1. Rb4HgBi2 intermetallic in R-3m: ML-r²SCAN+rVV10 shifted to the HSE06 gap refractive-index anisotropy at 589 nm 1.56
2. thallium gallium fluoride (TlGaF3) in C2/m: ML-r²SCAN shifted to the HSE06 gap refractive-index anisotropy at 589 nm 0.112
3. C30H39Sc3O7 in P4bm: ML-r²SCAN+rVV10 shifted to the HSE06 gap refractive-index anisotropy at 589 nm 0.077
4. AgLiFe2Si4O12 in C2: ML-r²SCAN+U shifted to the HSE06 gap refractive-index anisotropy at 589 nm 0.054